Surrogate-model predictions

| formula | symmetry | case | functional | binding energy (positive if they attract) (between neutral defects) [eV] |
|---|---|---|---|---|
| β-Si3N4 | P63/m | interstitial Li next to interstitial Li | surrogate hybrid DFT (HSE06) | 2.66 |